ML-r²SCAN with HSE06 band edges gives C on O's site in LaGaO3 [R-3c] (in the growth that favours it most) (remark: further charges may be stable) a defect formation energy at mid-gap of 4.48 eV.

ML-r²SCAN+rVV10 gives Al(111)/baddeleyite-type ZrO2(111) (remark: this method failed a lab check) a work of separation W_sep of 1.03 J m-2.

ML-r²SCAN+rVV10 with HSE06 band edges predicts that a CrB4(101) [Pnnm]/BaO(100) [Fm-3m] stack (remark: this method failed a lab check) has an n-type SBH of 1.23 eV.

ML-r²SCAN with HSE06 band edges gives Ni3Sn4 on Ge(110) (remark: this method failed a lab check) an n-type SBH of 0.63 eV.

ML-HSE06 with spin–orbit coupling predicts that Al0.9375Ga0.0625P0.75Sb0.25/GaP on AlAs0.6875Sb0.3125(001) (remark: this method failed a lab check) has a conduction-band offset (GaP minus Al0.9375Ga0.0625P0.75Sb0.25) of 0.00 eV.

ML-HSE06 with spin–orbit coupling predicts that the junction between InGaAs (In content 43.75%) and In0.5Ga0.5As0.5625Sb0.4375 grown on GaSb(001) (remark: this method failed a lab check) has a conduction-band offset (In0.5Ga0.5As0.5625Sb0.4375 minus In0.4375Ga0.5625As) of 0.25 eV.

ML-DFT-HSE06 gives Ca4Ce3PuN8 [R-3m] a clamped-ion dielectric permittivity ε(∞) of 7.54.

ML-r²SCAN+D3 predicts that a-As49Se12S39 (at.%) (remark: a learned potential made the glass) has a predicted bandgap without tail states of 1.85 eV.

ML-r²SCAN+U+rVV10 and HSE06 gives LiCdAsO4 [Pnma] a static dielectric constant κ of 8.9.

ML-DFT-r2SCAN gives Sm3Ga3Rh2O12 [Cm] a hole eff. mass of 4.5 m0.

ML-r²SCAN+rVV10 predicts that holmium oxide bromide [Pnma] (remark: 4f levels left out) has a predicted E_gap of 4.89 eV.

ML-DFT-r2SCAN gives a Hf3RhN(010) slab [Cmcm] a surface energy σ of 2.20 J m-2.